Estimates for ideal, clean interfaces

## TiSi2(111) (Fddd)/rhombohedral RbTmS2(10-14) interface
ML-r2SCAN+rVV10 results
remark: this method failed a lab check: work of separation
work of interfacial separation: 0.7 J m-2

## cubic CdS(111)B/trigonal Li2CeP2(0001) interface
ML-r2SCAN+rVV10 results
work of interfacial separation: 1.08 J m-2

## tetragonal TiGa3(101)/γ′-Cu3Al(100) interface
ML-r2SCAN+rVV10 results
work of interfacial separation: 2.71 J m-2

## orthorhombic Y3Ge4(001)/L12 ScRh3(100) interface
ML-r2SCAN+rVV10 results
work of interfacial separation: 3.85 J m-2

## fcc Pd(111)/rhombohedral RbYS2(10-14) interface
ML-r2SCAN+rVV10 results
remark: this method failed a lab check: work of separation
work of interfacial separation: 1.32 J m-2

## hexagonal Mo2GaC(0001)/bcc K(100) interface
ML-r2SCAN+rVV10 results
work of interfacial separation: 1.14 J m-2

## tetragonal Nb5Te4(100)/cubic LaZn(110) interface
ML-r2SCAN+rVV10 results
work of interfacial separation: 1.03 J m-2

## hexagonal InGaO3(0001)/cubic K2SiF6(111) interface
ML-r2SCAN+rVV10 results
work of interfacial separation: 0.19 J m-2

## orthorhombic IrSi(101)/tetragonal TaMoN(001) interface
ML-r2SCAN+rVV10 results
work of interfacial separation: 1.87 J m-2

## trigonal ThCu2P2(10-11)/monoclinic Bi2O3(10-1) interface
ML-r2SCAN+rVV10 results
work of interfacial separation: 0.83 J m-2

## Pnnm PtGe2(010) on Fd-3m SrPd2(110)
ML-r2SCAN+rVV10 results
work of interfacial separation: 2.33 J m-2

## Fm-3m Au(111) on Fd-3m Pd13Te3(111)
ML-r2SCAN+rVV10 results
work of interfacial separation: 2.64 J m-2

## hexagonal Cr2AlC(10-10)/tetragonal Ta3B2(110) interface
ML-r2SCAN+rVV10 results
work of interfacial separation: 3.47 J m-2

## tetragonal Mo5Si3(101)/tetragonal Ti5Se4(100) interface
ML-r2SCAN+rVV10 results
work of interfacial separation: 1.7 J m-2

## tetragonal Hf3Te2(001)/orthorhombic LaRh(111) interface
ML-r2SCAN+rVV10 results
work of interfacial separation: 0.99 J m-2

## tetragonal PdHg(101)/rhombohedral NiS(11-20) interface
ML-r2SCAN+rVV10 results
work of interfacial separation: 1.35 J m-2

## Pnma SrHfO3(010) on P-421m BaTe3(001)
ML-r2SCAN+rVV10 results
work of interfacial separation: 0.46 J m-2

## Pmc21 AlGaN2(100) [wurtzite (11-20)] on R-3c LaAlO3(10-14)
ML-r2SCAN+rVV10 results
work of interfacial separation: 2.16 J m-2

## trigonal ZrSe2(0001)/tetragonal TeO2(101) interface
ML-r2SCAN+rVV10 results
work of interfacial separation: 0.25 J m-2

## cubic MgPd(110)/cubic TiW(111) [bcc (111)] interface
ML-r2SCAN+rVV10 results
work of interfacial separation: 2.8 J m-2

## hexagonal Nb3Se4(10-10)/cubic AcH2(110) interface
ML-r2SCAN+rVV10 results
work of interfacial separation: 1.25 J m-2

## Re(0001)/C(001) (diamond type) interface
ML-r2SCAN+rVV10 results
remark: this method failed its lab check
work of separation (WoS): 4.53 J m-2

## hexagonal Hf(10-10)/hexagonal Zr(10-11) interface
ML-r2SCAN+rVV10 results
work of interfacial separation: 3.64 J m-2

## hexagonal LaZn5(10-10)/body-centered tetragonal In(110) interface
ML-r2SCAN+rVV10 results
work of interfacial separation: 1.8 J m-2